Estimates from a network trained on simulations for materials that may not exist (not simulated directly)

Calculations on a-As-Si-Te (25 at.% Si and 16 at.% Te, balance As) with ML-r2SCAN with HSE06's shift (remark: a learned potential made the glass; this method failed a lab check) yield a predicted Tauc band gap of 0.94 eV.

With ML-r2SCAN+rVV10, we obtain for zirconia(101) (tetragonal zirconia structure) covered by titanium(0001) (remark: this method failed a lab check) an interfacial cleavage energy of 2.87 J/m².

With ML-r2SCAN with HSE06 band edges, we obtain for a titanium aluminum carbide 312/N-terminated diamond(100) Schottky contact (remark: this method failed a lab check) a ΦBn of 3.57 eV.

With ML-hybrid DFT (HSE06), we obtain for Li on Mg's site in Mg2RuO4 (space group P4122) (remark: further charges may be stable) an acceptor ionization energy (0/−) of 0.54 eV.

With ML-r2SCAN with HSE06 band edges, we obtain for a H interstitial in Pb5Ti5O14 (space group No. 1) (remark: further charges may be stable) an E(+/0) - E_VBM of 1.10 eV.

Calculations on the (010) surface of CaVO2(PO4) (space group P21/c) with ML-DFT (r2SCAN) yield a surface energy of 0.66 J/m².

Calculations on the dizirconium silicide (101) (I4/mcm)/germanium dioxide (100) (P42/mnm) interface with ML-r2SCAN+rVV10 with HSE06 band edges (remark: this method failed a lab check) yield a ΦBn of -0.09 eV.

With ML-r2SCAN+rVV10, we obtain for La4PN2Te2 (space group No. 12) an effective mass of electrons of 4.0 m_0.